Predictions of a model fitted to DFT for possibly hypothetical materials:

[ML-r²SCAN+rVV10] C8F8O6Zn (P1): estimated volume deformation potential of the minimum direct band gap = 0.66 eV
[ML-r²SCAN+U shifted to the HSE06 gap] Ra2NiTe3O12 (R-3m): refractive index at 589 nm (E ⊥ c) = 1.96
[ML-DFT (r2SCAN)] ZrAl3Zn12Ag6Au5 (Immm): reflectance at 633 nm = 69.1 %
[ML-DFT (r2SCAN)] La2Pt4AuGe3 (P-4m2): dielectric loss factor ε″ at 633 nm wavelength = 13.6